ML estimates for materials that may not exist:

[ML-r²SCAN, quasi-harmonic to first order] PuZnAl₂ (space group Cmcm, no. 63): direction-averaged linear expansion coefficient αL(300 K) computed with the r2SCAN functional = 14.8 ×10⁻⁶ K⁻¹
[ML-r2SCAN meta-GGA] MgVRu₂ (space group Fm-3m, no. 225), (3 3 1) facet: electron work function = 4.16 eV
[ML-r2SCAN meta-GGA] C₁₈H₁₄Te (space group C2/c, no. 15): K0 = 9.3 GPa
[ML-r²SCAN+rVV10] NiSi₂(110)/PtSe₂ monolayer contact: unrelaxed work of adhesion = 0.50 J/m2
[ML-r2SCAN meta-GGA] Zr5Hg2In (space group I4/mmm), (109) surface: γ_surf = 1.53 J/m2
[ML-r²SCAN with HSE06 band edges] Ba₂SnWO₆ (space group C2/m, no. 12), Ti substitutional on Sn, defect formation energy minimized over growth conditions (remark: further charges may be stable): formation energy with the Fermi level at midgap = 0.99 eV
[ML-HSE06 hybrid DFT] SrTiSi2O7 (space group C2): ε_inf = 3.41
[ML-r2SCAN meta-GGA] RaCu2O2 (space group Cmmm): predicted electronic band gap = 1.19 eV
[ML-r²SCAN+rVV10 with HSE06 band edges] tetragonal SnO₂(100)/cubic MnO(100) interface: ΔEv (SnO₂ relative to MnO) = -1.59 eV
[ML-r2SCAN meta-GGA] SrCa₂MgCu (space group Immm, no. 71): intraband plasma frequency = 3.71 eV
[ML-r2SCAN meta-GGA] BaMgO₂ (space group P4/nmm, no. 129) (remark: without LO-TO splitting): highest optical phonon frequency at Γ = 547 1/cm
[an ML model of a dielectric-dependent hybrid + spin-orbit coupling] β-Al₀.₂₅Ga₁.₇₅O₃/β-Al₀.₅In₀.₅GaO₃ heterojunction, (001) orientation, at the in-plane lattice constant of β-Al₁.₂₅Ga₀.₇₅O₃ (remark: this method failed a lab check): ΔEv (β-Al₀.₂₅Ga₁.₇₅O₃ relative to β-Al₀.₅In₀.₅GaO₃) = -0.33 eV
[ML-r²SCAN with HSE06 band edges] TiO₂ (space group C2/m, no. 12), F substitutional on O, defect formation energy minimized over growth conditions (remark: further charges may be stable): formation energy with the Fermi level at midgap = -1.46 eV
[ML-r²SCAN+rVV10 with HSE06 band edges] NiAl(110)/Sr-terminated SrZrO₃(101) stack: electron barrier height = 1.29 eV
[ML-r2SCAN meta-GGA] Sr₃PdZn₃ (space group C2/m, no. 12): enthalpy of formation = -0.35 eV/atom
[ML-r2SCAN meta-GGA] non-crystalline Sr₀.₆₇Si₀.₂₇Y₀.₀₆O₁.₃ (remark: a learned potential made the glass): predicted bandgap energy with band tails included = 3.68 eV